Machine-learning estimates, not calculations

{"formula": "P6/mmm FeSn(0001) on P63/mmc AlTi4N3(0001)", "xc": "ML-predicted r2SCAN+rVV10", "ideal work of separation [J/m²]": 4.5}
{"formula": "NbB2 (0001)/YB2 (10-11) interface", "xc": "ML-predicted r2SCAN+rVV10", "ideal work of separation [J/m²]": 3.6}
{"formula": "CuAu (101) deposited on anatase-structured TiO2 (001)", "xc": "ML-predicted r2SCAN+rVV10", "remark": "this method failed a lab check: a work of adhesion's change between two substrates", "ideal work of separation [J/m²]": 0.9}
{"formula": "BiI3 (0001)/GaP (111)A interface", "xc": "ML-predicted r2SCAN+rVV10", "ideal work of separation [J/m²]": 0.6}
{"formula": "ScNiSb (110)/CuGaS2 (110) interface", "xc": "ML-predicted r2SCAN+rVV10", "ideal work of separation [J/m²]": 1.4}
{"formula": "V3B2 (100)/MoGe2 (001) interface", "xc": "ML-predicted r2SCAN+rVV10", "ideal work of separation [J/m²]": 4.6}
{"formula": "RuAl (100)/Ca2Ta2O7 (100) interface", "xc": "ML-predicted r2SCAN+rVV10", "remark": "this method failed a lab check: work of separation", "ideal work of separation [J/m²]": 1.4}
{"formula": "HfTe3 (001)/FeSe2 (001) interface", "xc": "ML-predicted r2SCAN+rVV10", "remark": "this method failed a lab check: work of separation", "ideal work of separation [J/m²]": 0.5}
{"formula": "Pnna BiNbO4(010) on C2/m NiPS3(001)", "xc": "ML-predicted r2SCAN+rVV10", "ideal work of separation [J/m²]": 0.3}
{"formula": "ZrNi3 (0001)/HfTe2 (0001) interface", "xc": "ML-predicted r2SCAN+rVV10", "ideal work of separation [J/m²]": 1.3}
{"formula": "Sr3Sn2O7 (100)/MgS (100) interface", "xc": "ML-predicted r2SCAN+rVV10", "ideal work of separation [J/m²]": 0.6}
{"formula": "Pb(001) on RuB2(110) (ruthenium diboride structure)", "xc": "ML-predicted r2SCAN+rVV10", "remark": "this method has passed no lab check, and failed one on pairs that react", "ideal work of separation [J/m²]": 1.6}